| crystal | symmetry | theory | widest gap in the phonon density of states [cm-1] |
|---|---|---|---|
| triclinic Y2HgTe4O12 | P-1 | ML-r2SCAN meta-GGA | 50 |
| monoclinic Rb4Ac2C2S9 | P21 | ML-r2SCAN meta-GGA | 449 |
| monoclinic Na3NiTi6 | P21/c | ML-r2SCAN+U | 13 |
| monoclinic Y5Si5Mo2W2O24 | P21 | ML-r2SCAN+U | 118 |
| Hf6CuP2 | P-62m | ML-r2SCAN+rVV10 | 56 |
| ZrNbO3 | R-3 | ML-r2SCAN+U | 14 |
| Sr5Fe2O10 | P-42c | ML-r2SCAN meta-GGA | 25 |
| rhombohedral Li3Fe2(AsO4)3 | R-3 | ML-r2SCAN+U | 225 |
| tetragonal MgPt9In2 | P4/mmm | ML-r2SCAN meta-GGA | 14 |
| Mg4Te3O | P-4m2 | ML-r2SCAN meta-GGA | 57 |
| rhombohedral TbMg5Re2H15 | R-3m | ML-r2SCAN meta-GGA | 612 |
| trigonal Bi6Te2Se2O17 | P-3m1 | ML-r2SCAN meta-GGA | 35 |
| rhombohedral K6SN4 | R-3c | ML-r2SCAN+rVV10 | 417 |
| GeSO4 | Pnma | ML-r2SCAN+U | 246 |
| monoclinic SrSnV2O8 | P2 | ML-r2SCAN meta-GGA | 130 |
| tetragonal ZnF2 | P42/mnm | ML-r2SCAN meta-GGA | 0 |
| monoclinic Sr5Cr3O12F | P21 | ML-r2SCAN+U | 286 |
| orthorhombic CuNiF4 | Cmmm | ML-r2SCAN+U | 0 |
| rhombohedral Rh3In2S2 | R-3m | ML-r2SCAN meta-GGA | 89 |
| K3Ca3Al3Zn6As10 | P1 | ML-r2SCAN+rVV10 | 41 |
| monoclinic Ba6Ga2FeO12 | C2/m | ML-r2SCAN meta-GGA | 30 |
| orthorhombic Mg2GeTe4 | Imm2 | ML-r2SCAN meta-GGA | 35 |
| orthorhombic Li3Tl8Sb4AsSe15S5 | Pnma | ML-r2SCAN+rVV10 | 60 |
| monoclinic Li4C2S6 | C2/m | ML-r2SCAN meta-GGA | 318 |